# Surrogate-model predictions for materials that may not exist

- InxGa1−xAs (x = 0.6875)–AlAs1−xPx (x = 0.6875) heterointerface (substrate: In0.25Al0.75As(001)): ML-HSE06 + spin-orbit coupling (remark: this method failed a lab check) VBO (In0.6875Ga0.3125As relative to AlAs0.3125P0.6875) 0.8 eV
- cubic RbBr(100)/zircon-type CaCrO4(101) heterostructure: ML-r2SCAN+rVV10 with HSE06 band edges VBO (RbBr relative to CaCrO4) 0.8 eV
- interface between Pb(001) and CaTiO3(001): ML-r2SCAN+rVV10 (remark: this method failed a lab check) work of separation 0.4 J m-2
- Tl2SrCr2O8 [R-3m]: ML-r²SCAN effective mass of holes 1.8 m0
- TlFe2CuO5 [P4/mmm], (112) surface: ML-r²SCAN surface energy γ 0.8 J m-2
- Ru2Si [R-3]: ML-r²SCAN predicted band gap 0.0 eV
- amorphous SiO2/HfO2 with an oxide layer of 75% Al and 25% Nd: ML-r²SCAN (remark: a learned potential made the glass; this method failed a lab check; the HfO2 is largely crystalline) ΔVth -0.12 V
- α-Al(111) contact to cubic Xe(111): ML-r2SCAN+rVV10 with HSE06 band edges (remark: this method failed a lab check) n-type Schottky barrier 3.0 eV